Surrogate-model predictions

Within estimated r²SCAN+rVV10, face-centered cubic Th (110)/orthorhombic YF₃ (101) (remark: this method failed a lab check: work of separation) is found to have a work of interfacial separation of 0.85 J m-2.
cubic Fe₄N (110)/CaF2-type NiSi₂ (110) was studied in estimated r²SCAN+rVV10, where its work of interfacial separation equals 3.67 J m-2.
Within estimated r²SCAN+rVV10, t-ZrO₂ (001)/cubic spinel ZnAl₂S₄ (100) is found to have a work of interfacial separation of 0.76 J m-2.
tetragonal Ba₂Nb₅O₉ (001)/orthorhombic BaPd (111) was studied in estimated r²SCAN+rVV10, where its work of interfacial separation equals 1.71 J m-2.
Within estimated r²SCAN+rVV10, NiAs-type RhTe (101̄0)/hexagonal NbSi₂ (101̄0) is found to have a work of interfacial separation of 2.11 J m-2.
Within estimated r²SCAN+rVV10, monoclinic Bi₂O₃ (010)/cubic SrO (100) is found to have a work of interfacial separation of 0.41 J m-2.
Within estimated r²SCAN+rVV10, Nowotny–Juza LiZnN (110)/Th3P4-type Th₃Sb₄ (110) is found to have a work of interfacial separation of 1.6 J m-2.
Within estimated r²SCAN+rVV10, trigonal Sc₂C (011̄1)/orthorhombic FeB (110) is found to have a work of interfacial separation of 3.7 J m-2.
Within estimated r²SCAN+rVV10, Pm-3m TbMg(100) on Cmcm HfSi2(010) is found to have a work of interfacial separation of 3.88 J m-2.
Within estimated r²SCAN+rVV10, t-HfO₂ (101)/hexagonal CdSe (101̄0) is found to have a work of interfacial separation of 0.51 J m-2.
Within estimated r²SCAN+rVV10, monoclinic Pt₆Si₅ (001)/monoclinic NdPO₄ (001) (remark: this method failed a lab check: work of separation) is found to have a work of interfacial separation of 1.09 J m-2.
Within estimated r²SCAN+rVV10, orthorhombic V₃B₄ (001)/tetragonal NbTe₄ (100) is found to have a work of interfacial separation of 2.26 J m-2.